Learned estimates of DFT results for possibly hypothetical materials

FeSbO₂Br₂ [C2/c, no. 15] | ML-r²SCAN+U | vibrational Helmholtz free energy at 600 K -133 meV/atom
Cs₂IrBr₄I₂ [I4/mmm, no. 139] | ML-r²SCAN+rVV10 | vibrational Helmholtz free energy at 600 K -263 meV/atom
PdZrO₄ [Cmmm, no. 65] | ML-r2SCAN | vibrational Helmholtz free energy at 600 K -34 meV/atom
B₂Nb₆VCl₁₈ [R3̄, no. 148] | ML-r²SCAN+U | vibrational Helmholtz free energy at 600 K -114 meV/atom
Rb2NaYbTl2O6 [P1] | ML-r2SCAN | vibrational Helmholtz free energy at 600 K -124 meV/atom
Zr5Ge4 [P1] | ML-r2SCAN | vibrational Helmholtz free energy at 600 K -148 meV/atom
NaMnCl3 [C2/c] | ML-r²SCAN+U+rVV10 | vibrational Helmholtz free energy at 600 K -172 meV/atom
Cs₂SnCl₆ [P3̄m1, no. 164] | ML-r²SCAN+rVV10 | vibrational Helmholtz free energy at 600 K -205 meV/atom
ThS₂ [Pnma, no. 62] | ML-r2SCAN | vibrational Helmholtz free energy at 600 K -149 meV/atom
Er₃AlTl₄Te₂Se₆ [R3̄m, no. 166] | ML-r²SCAN+rVV10 | vibrational Helmholtz free energy at 600 K -244 meV/atom
Ti₆Pd₇Ag₁₆ [Fm3̄m, no. 225] | ML-r2SCAN | vibrational Helmholtz free energy at 600 K -198 meV/atom
CaTeO3 [Cmcm] | ML-r2SCAN | vibrational Helmholtz free energy at 600 K -73 meV/atom